{"compound": "Li2Te", "space_group": "Fm-3m", "method": "ML-DFT-HSE06", "electronic permittivity": 4.62}
{"compound": "triclinic P2 S9 Sr3 Tl4", "space_group": "P-1", "method": "ML-DFT-r2SCAN", "electronic permittivity by r2SCAN": 5.55}
{"compound": "hexagonal As1 Cu1 Sr2 Te1", "space_group": "P6_3/mmc", "method": "ML-DFT-r2SCAN", "electronic permittivity": 8.5}
{"compound": "C6H6LaNO8S", "space_group": "P-1", "method": "ML-r2SCAN and r2SCAN+rVV10", "electronic permittivity": 3.00}
{"compound": "rhombohedral zinc metatitanate (ZnTiO3)", "space_group": "R3c", "method": "ML-DFT-r2SCAN", "electronic permittivity": 5.57}
{"compound": "hexagonal As1 K1 Se2", "space_group": "P6_3/mmc", "method": "ML-DFT-r2SCAN", "electronic permittivity by r2SCAN": 9.2}
{"compound": "Pb16SeS31", "space_group": "R3m", "method": "ML-DFT-r2SCAN", "electronic permittivity by r2SCAN": 9.5}
{"compound": "CdAl2Te4", "space_group": "I-4", "method": "ML-DFT-HSE06", "electronic permittivity": 7.00}
{"compound": "monoclinic As1 Cd2 Ge2 P3", "space_group": "Pc", "method": "ML-r2SCAN and r2SCAN+rVV10", "electronic permittivity": 11.1}
{"compound": "tetragonal barium calcium antimonide (Ba5Ca4Sb6)", "space_group": "I4mm", "method": "ML-DFT-r2SCAN", "electronic permittivity": 8.6}
{"compound": "tetragonal Ga6 Ge5 S7 Se4 Te3", "space_group": "I-4", "method": "ML-DFT-HSE06", "electronic permittivity": 7.84}
{"compound": "tetragonal cesium zinc mercury chloride (Cs2ZnHgCl6)", "space_group": "I-4m2", "method": "ML-DFT-r2SCAN", "electronic permittivity": 3.28}
{"compound": "triclinic calcium magnesium selenide (CaMgSe2)", "space_group": "P-1", "method": "ML-DFT-r2SCAN", "electronic permittivity by r2SCAN": 5.39}
{"compound": "Ca5CoO6", "space_group": "C2", "method": "ML-DFT-HSE06", "electronic permittivity": 3.63}
{"compound": "rhombohedral silver tantalum oxide (Ag2Ta4O11)", "space_group": "R-3c", "method": "ML-r2SCANh", "electronic permittivity": 5.15}
{"compound": "AcMg3P3", "space_group": "R-3", "method": "ML-DFT-HSE06", "electronic permittivity": 7.57}
{"compound": "hexagonal As2 Li5 O5 Tl3", "space_group": "P6_3", "method": "ML-DFT-r2SCAN", "electronic permittivity by r2SCAN": 5.25}
{"compound": "orthorhombic Cs5 Eu4 O14 Re1 Si2", "space_group": "Pnma", "method": "ML-HSE06, on the structure from r2SCAN0", "electronic permittivity in HSE06": 3.52}
{"compound": "hexagonal potassium niobium oxide (KNbO2)", "space_group": "P6_3/mmc", "method": "ML-DFT-r2SCAN", "electronic permittivity by r2SCAN": 8.2}
{"compound": "rosenhahnite (Ca3Si3O8(OH)2)", "method": "ML-DFT-HSE06", "electronic permittivity": 2.62}
{"compound": "cubic beryllium monosulfide (BeS)", "space_group": "F-43m", "method": "ML-DFT-r2SCAN", "electronic permittivity by r2SCAN": 4.90}
{"compound": "rhombohedral gadolinium iridium oxide (Gd6IrO12)", "space_group": "R-3", "method": "ML-DFT-HSE06", "electronic permittivity": 4.78}
{"compound": "Ag2GeSeS3", "space_group": "P1", "method": "ML-DFT-r2SCAN", "electronic permittivity by r2SCAN": 8.6}
{"compound": "triclinic As1 F3 Ge3 O4", "space_group": "P1", "method": "ML-DFT-r2SCAN", "electronic permittivity": 2.93}